Machine-learning estimates for materials that may not exist.

CrPtP [P42/m]
functional: ML-r²SCAN
rms Fermi velocity: 2.93 ×10⁵ m/s

Sr2Au3Sn4Bi [P-4m2]
functional: ML-r²SCAN
rms Fermi velocity: 6.53 ×10⁵ m/s

Ba2Pt3Zn [Pmm2]
functional: ML-r²SCAN
rms Fermi velocity: 5.38 ×10⁵ m/s

GaNiSn2 [P4/nmm]
functional: ML-r²SCAN
rms Fermi velocity: 8.8 ×10⁵ m/s

Zn4In2Ge [P21/m]
functional: ML-r²SCAN
rms Fermi velocity: 9.5 ×10⁵ m/s

NiPd6Rh [P4/mmm]
functional: ML-r²SCAN
rms Fermi velocity: 3.80 ×10⁵ m/s

EuZn2Sb2 [Pnma]
functional: ML-r²SCAN
rms Fermi velocity: 2.95 ×10⁵ m/s

Mg4CoAg2 [R-3m]
functional: ML-r²SCAN
rms Fermi velocity: 5.25 ×10⁵ m/s